Surrogate-model predictions for known or invented materials

Zr4CrTl (space group I422) by ML-DFT (r2SCAN) -> bulk modulus B 94 GPa
O2Cu9Au8 (space group R-3m) by ML-DFT (r2SCAN) -> bulk modulus B 145 GPa
LiGaSeS (space group C2/m) by ML-r2SCAN+rVV10 -> bulk modulus B 36 GPa
LaY3Co8P8 (space group P4/mmm) by ML-DFT (r2SCAN) -> bulk modulus B 141 GPa
NbFePd4 (space group Cmmm) by ML-DFT (r2SCAN) -> bulk modulus B 191 GPa
NaMg4As3 (space group P-1) by ML-DFT (r2SCAN) -> bulk modulus B 43 GPa
WOs3B8 (space group P63/mmc) by ML-DFT (r2SCAN) -> bulk modulus B 337 GPa
ZnNiSn2O6 (space group P3) by ML-DFT (r2SCAN) -> bulk modulus B 176 GPa
SmCoNi3H4 (space group Cmcm) by ML-DFT (r2SCAN) -> bulk modulus B 144 GPa
Cs2Ti3TePt2 (space group Amm2) by ML-DFT (r2SCAN) -> bulk modulus B 30 GPa
Ge3O2F2 (space group Cmc21) by ML-r2SCAN+rVV10 -> bulk modulus B 24 GPa
Mg2In2SbSe (space group F-43m) by ML-DFT (r2SCAN) -> bulk modulus B 41 GPa
CuLa3P2Te2 (space group Cmm2) by ML-DFT (r2SCAN) -> bulk modulus B 62 GPa
Ta2V3Ga (space group R-3m) by ML-DFT (r2SCAN) -> bulk modulus B 199 GPa
Y2Zn2CuGe3O12 (space group R3) by ML-DFT (r2SCAN) -> bulk modulus B 143 GPa
CsAsO3 (space group Pbcm) by ML-r2SCAN+rVV10 -> bulk modulus B 26 GPa
LiGe4Te5 (space group P63/mcm) by ML-r2SCAN+rVV10 -> bulk modulus B 43 GPa
Zr8Ga3AgAu2 (space group P63/m) by ML-DFT (r2SCAN) -> bulk modulus B 118 GPa
Pt2NiSi6 (space group I4mm) by ML-DFT (r2SCAN) -> bulk modulus B 162 GPa
TiWSc (space group Cmce) by ML-DFT (r2SCAN) -> bulk modulus B 118 GPa
CuGaS2 (space group I4/mcm) by ML-r2SCAN+rVV10 -> bulk modulus B 79 GPa
ScZrAl (space group Cmmm) by ML-DFT (r2SCAN) -> bulk modulus B 85 GPa
TiMnSi2 (space group Pbam) by ML-DFT (r2SCAN) -> bulk modulus B 153 GPa
TaCo7 (space group P63/m) by ML-DFT (PBEsol) -> bulk modulus B 242 GPa
Ge31As12 (space group R32) by ML-DFT (r2SCAN) -> bulk modulus B 52 GPa
Te2In (space group P21/c) by ML-DFT (r2SCAN) -> bulk modulus B 20 GPa
Mg2Ga7Cu5Pt7Au5 (space group P-6m2) by ML-DFT (r2SCAN) -> bulk modulus B 153 GPa
AlTiN (space group P63/mmc) by ML-DFT (r2SCAN) -> bulk modulus B 175 GPa
Li2CrGa2CuS4O4 (space group P21) by ML-DFT (r2SCAN) -> bulk modulus B 49 GPa
Ho3Co2Pd (space group P4/mmm) by ML-DFT (r2SCAN) -> bulk modulus B 89 GPa
Ag6Ir2In (space group P-3m1) by ML-DFT (r2SCAN) -> bulk modulus B 134 GPa
InAl3Sb4 (space group Pmm2) by ML-r2SCAN+rVV10 -> bulk modulus B 55 GPa